Calculated results with some random noise added

{"formula": "hafnia (HfO2)", "sg": "Pca2_1", "case": "vacancy–silicon complex (V_O–Si_Hf)", "xc": "approximate HSE06", "charge-state transition level (−/2−) referenced to the VBM [eV]": 4.59}
{"formula": "hexagonal gallium(III) nitride", "case": "iron–carbon complex (Fe_Ga–C_Ga)", "xc": "approximate HSE06", "pair binding energy (C_Ga^{2+} + Fe_Ga^{0} -> (C_Ga-Fe_Ga)^{2+}, energy released on pairing) [eV]": -0.05}